These calculated values have been blurred a little, so none is exact.

Turning to S in place of Ge or Si at the interface of Si0.5Ge0.5 on Si(001) (1.69×10¹⁴ per cm²) (remark: the alloy is an ordered stand-in), the approximate DFT-HSE06 segregation energy (from the interior of Si0.5Ge0.5) amounts to about -0.1 eV.
The approximate HSE06 + spin-orbit coupling functional places the electron barrier from the first layer into the second for In0.5Ga0.5As/Al0.5625Ga0.4375As0.625Sb0.375 on In0.5Ga0.5As(001) at about 0.9 eV.
With the approximate r2SCAN+rVV10 with HSE06 band edges functional, the electron barrier from the lower sheet into the upper for HfS2 on BiTeCl works out to about 0.50 eV.
The approximate r2SCAN+rVV10 with HSE06 band edges number for the electron barrier from the lower sheet into the upper of monolayer yttrium oxybromide stacked on monolayer bismuth oxychloride is about 2.54 eV.
Density functional theory with approximate DFT-r2SCAN puts the partition energy (inside Al0.25Ga0.75N less inside GaN) for substitutional O on the N site at the Al0.25Ga0.75N/GaN(0001) interface (2.85×10¹⁴ per cm²) at about -0.1 eV.
The transition level above valence band (-1/-3) that approximate DFT-HSE06 assigns to an aluminum-for-hafnium substitution paired with an oxygen monovacancy in hafnium dioxide (HfO2) (Pca21, orthorhombic) is about 5.96 eV.
Note on Al vacancy in theta-Al2O3 (C2/m): transition level above valence band (0/-1) with approximate DFT-r2SCAN is about 0.41 eV.
With the approximate DFT-HSE06 functional, the segregation energy (from the interior of Al0.5Ga0.5As) for substitutional C on the As site at the Al0.5Ga0.5As/GaAs(001) interface (1.56×10¹⁴ per cm²) works out to about -0.03 eV.
The approximate DFT-r2SCAN value of the valence band offset (Si0.5Ge0.5 less Si) for the Si0.5Ge0.5/Si(111) heterointerface (remark: the alloy is an ordered stand-in) is about 0.41 eV.
For reference, the approximate r2SCAN+rVV10 unrelaxed work of separation for monolayer PdS2 on W(110) (remark: the sheet didn't stay whole) is about 4.22 J/m².
Question: For Ga on Al's site next to Mg on Al's site in α-Al2O3 (R-3c), what is the transition level above valence band (+2/+1) in approximate PBE0? Answer: 0.59 eV.
For a system consisting of a tantalum-for-hafnium substitution paired with a zirconium-for-hafnium substitution in m-hafnium dioxide, the approximate DFT-r2SCAN binding energy (positive if they attract) (Ta_Hf(0) + Zr_Hf(0) → Ta_Hf–Zr_Hf(0)) is 0.2 eV.
The value we adopt for the approximate DFT-r2SCAN segregation energy (from the interior of In0.5Al0.5As) of Si in place of Al or In at the interface of In0.5Al0.5As on InP(001) (1.43×10¹⁴ per cm²) is about -0.22 eV.
Turning to a magnesium-for-zirconium substitution paired with a silicon-for-zirconium substitution in monoclinic zirconium oxide (remark: the host may rearrange around Mg_Zr–Si_Zr(0)), the approximate DFT-HSE06 metastable transition level above valence band (0/-1) amounts to about 1.61 eV.
System: B substituting for Ge in plane 1 at the interface of amorphous Ti0.62(Si,Ge)0.38 on Si0.5Ge0.5 (site 4, with 5 Ti, 1 Ge and 1 Si neighbors, sample 4); functional: approximate HSE06 + spin-orbit coupling; segregation energy from the bulk: about -0.4 eV.
Approximate DFT-r2SCAN | V_O-mediated N_O diffusion in α-quartz silicon dioxide (P3221, trigonal, 1+ charge state) (remark: r2SCAN's barrier changed by -0.33 eV from the smaller supercell to the larger, so it may not be converged in the cell's size; In r2SCAN a form with the empty site further from the guest, or the host further rearranged, lies up to 1.1 eV below the lowest compact form; The r2SCAN search in 72 sites also met a path whose top is at only about 3.4 eV) | migration barrier (in all three dimensions) | about 4.15 eV
Q: What is the approximate DFT-HSE06 transition level below conduction band (0/-1) for an arsenic-for-nitrogen substitution paired with a carbon-for-nitrogen substitution in wurtzite gallium(III) nitride (P63mc, hexagonal)? A: 2.38 eV.
